Estimates, from a fitted model

# ML-estimated bulk modulus [gigapascals]; ML-estimated total thermal conductivity [W/mK]
Ti2GaS | 128 19.3
Ru0.76Rh0.24 [P6_3/mmc] | 298 87
Cu0.8Mg0.2O | 120 5.4
Ca2SnH2O5 | 79 4.40
Pr2SN | 105 18.5
Tb2Ti4N6C | 210 11.0
Cr2CN | 289 22.3
Nb3N5 [Imm2] | 289 11.9
SrMgAsF | 55 3.16
cerium monocarbide | 88 10.6
RbPt3 | 113 19.1
Y4Ge3 [I-43d] | 77 1.85
Mn0.3Os0.7B | 341 25.9
Zn0.98Be0.02Te | 51 8.4
Ge0.94Si0.06N2 | 276 42.9
La3AlTeSe3O5 | 74 1.68
Cs2TeF6 | 15.7 0.68
In12S | 38.3 17.2
CuIr2Cl6 | 34.2 3.10
SrReH9 [P6_3/mmc] | 26.4 2.33
Ge0.1Si0.9O2 | 45.1 4.06
Sn5Co2 | 105 8.6
SrCoBrF3 | 48.9 1.43
Pr4NaFeMoO11 | 132 1.64
Ga3W3N | 208 5.1
TeF2 | 26.2 1.89
SrZnSbF [P4/nmm] | 51 1.61
SrV3O6 | 95 3.62
Ta0.5Hf0.5C0.967 | 296 38.6
TbNbPIO6 | 54 2.01
Au0.17Pd0.83Te2 [P-3m1] | 62 14.8
Al12S | 75 46.6